All values below are estimates from a machine-learned model of what the named method would give, not calculations or measurements. Some random noise has been added.

The ML-r²SCAN number for the dopant segregation energy (best interface site relative to the semiconductor interior, negative if the interface is preferred) of the amorphous Y₀.₈Sr₀.₂O₁.₄/silicon(100) interface with interstitial S (remark: an idealized interface; a learned potential made the glass) is about -2.55 eV.
When the titanium/SiGe(100) heterointerface hosting the Ni interstitial (remark: an idealized interface) is treated with ML-r²SCAN, the dopant segregation energy is -1.65 eV.
This section concerns Te substituting for Si at the interface of silicon(111) with an overlayer of calcium digermanide (remark: an idealized interface), whose segregation energy per atom (most stable interface position minus a position inside the semiconductor) in ML-r²SCAN is about -1.73 eV.
When Au at an interstitial site at the interface between Pt₃Si and SiGe(100) (remark: an idealized interface) is treated with ML-r²SCAN, the interfacial segregation energy is -2.0 eV.
For Mo at an interstitial site at an interface site in the Cu₃Se₂ (relaxed from COD 9009856)/silicon(110) stack (remark: an idealized interface), the ML-r²SCAN segregation energy (minimum dopant energy over interface sites minus its energy within the semiconductor) is about -2.3 eV.
Method: ML-r²SCAN; property: interfacial segregation energy (energy at the preferred interface site, taking the semiconductor interior as zero); structure: the vanadium interstitial at the interface between amorphous TaYO₄ and silicon(100) (remark: an idealized interface; a learned potential made the glass); value: 0.15 eV.
This section concerns one Ta atom in an interstitial position at the interface between rhenium and silicon(110) (remark: an idealized interface), whose best-site segregation energy (interface minus semiconductor interior) in ML-r²SCAN is -2.81 eV.
For the dizirconium silicide/silicon(111) heterointerface hosting an extra B atom between lattice sites (remark: an idealized interface), ML-r²SCAN gives the bulk-to-interface segregation energy as about -4.65 eV.
Our ML-r²SCAN estimate of the segregation energy per atom (most stable interface position minus a position inside the semiconductor) for the Nb₃Au (relaxed from COD 1510254)/SiGe(100) interface with the Ta interstitial (remark: an idealized interface) is about -2.54 eV.
Density functional theory with ML-r²SCAN puts the bulk-to-interface segregation energy for Al at a site normally held by Si at the interface between yttrium and silicon(110) (remark: an idealized interface) at -0.5 eV.
The segregation energy per atom (most stable interface position minus a position inside the semiconductor) obtained with ML-r²SCAN for the Sn_Si substitutional defect at the interface of silicon(100) with an overlayer of ditantalum boride (remark: an idealized interface) is 0.1 eV.
For the interfacial segregation energy for dizirconium silicide (relaxed from COD 2310931) on germanium(111) with the B-on-Ge substitution at the interface (remark: an idealized interface), the ML-r²SCAN value is about -0.8 eV.
